Surrogate-model predictions

formula & functional & work of separation [J/m^2] \\
\hline
hexagonal Y$_{5}$Ge$_{3}$(0001) on tetragonal TiAl(101) & ML-r2SCAN+rVV10 & 2.3 \\
cubic SrTiO$_{3}$(110) on cubic La$_{2}$Hf$_{2}$O$_{7}$(110) & ML-r2SCAN+rVV10 & 0.79 \\
rhombohedral Sb(01$\bar{1}$5) on tetragonal Pt$_{3}$Ge(211) & ML-r2SCAN+rVV10 & 1.76 \\
trigonal BiPO$_{4}$(10$\bar{1}$0) on orthorhombic KAs(001) & ML-r2SCAN+rVV10 & 1.15 \\